Machine-learning estimates, not calculations

ML-predicted r2SCAN+rVV10 predicts that Im-3m Cr(110) on Fddd TiGe2(111) has a work of separation of 3.17 J/m².
ML-predicted r2SCAN+rVV10 predicts that LaZn(111) [Pm-3m]/copper monotelluride (001) [Pmmn] has a work of separation of 1.51 J/m².
ML-predicted r2SCAN+rVV10 predicts that Cmcm YGe3(001) on R-3m RbTbS2(0001) (remark: this method failed a lab check: work of separation) has a work of separation of 0.28 J/m².
ML-predicted r2SCAN+rVV10 predicts that LaZn(100) [Pm-3m]/calcium tungstate (001) [I4_1/a] (remark: this method failed a lab check: work of separation) has a work of separation of 2.19 J/m².
ML-predicted r2SCAN+rVV10 predicts that Ba2PCl(0001) [R-3m]/SiC2N4(111) [Pn-3m] has a work of separation of 0.79 J/m².
ML-predicted r2SCAN+rVV10 predicts that R-3m AgScO2(01-12) on R-3 SbI3(10-11) has a work of separation of 0.35 J/m².
ML-predicted r2SCAN+rVV10 gives vanadium(100) [Im-3m]/zirconium(10-10) [P6_3/mmc] a work of separation of 3.85 J/m².
ML-predicted r2SCAN+rVV10 predicts that Pm-3m YAg(110) on Pm-3m Ni3Si(100) has a work of separation of 3.74 J/m².
ML-predicted r2SCAN+rVV10 predicts that dimolybdenum nitride (001) [I4_1/amd]/lanthanum hexaboride (111) [Pm-3m] has a work of separation of 2.18 J/m².
ML-predicted r2SCAN+rVV10 predicts that Pmc21 AlGaN2(100) [wurtzite (11-20)] on Pnnm FeP2(010) has a work of separation of 2.19 J/m².
ML-predicted r2SCAN+rVV10 predicts that BaAgP(10-10) [P6_3/mmc]/lithium iodide (100) [Fm-3m] has a work of separation of 0.43 J/m².
ML-predicted r2SCAN+rVV10 predicts that Zr2Se(110) [Pnnm]/Ti3Se4(10-10) [P6_3/m] has a work of separation of 2.16 J/m².